Estimates, from a fitted model

Likewise, Hf<sub>0.41</sub>Zr<sub>0.59</sub>B<sub>2</sub> possesses an ML-estimated hardness of 19.9 GPa.
Likewise, Pb<sub>0.99</sub>Ge<sub>0.01</sub> possesses an ML-estimated tensile modulus of 27 GPa.
Likewise, Ca<sub>2</sub>Ni<sub>2</sub>BN<sub>2</sub>Cl<sub>5</sub> possesses an ML-estimated bandgap of 3.79 electron volts.
Likewise, LiGa<sub>0.8</sub>In<sub>0.2</sub>Te<sub>2</sub> possesses an ML-estimated bandgap of 1.96 electron volts.
Likewise, H<sub>5</sub>Nb possesses an ML-estimated formation enthalpy of 0.07 eV/atom.
Likewise, triclinic C<sub>16</sub>H<sub>13</sub>F<sub>6</sub>Cs<sub>5</sub>O (P1, no. 1) possesses an ML-estimated volume per atom of 14.15 Å³.
Likewise, Cu<sub>0.99</sub>Mn<sub>0.01</sub>O possesses an ML-estimated bandgap of 2.43 electron volts.
Likewise, NiI<sub>1.94</sub>F<sub>0.06</sub> possesses an ML-estimated bandgap of 1.68 electron volts.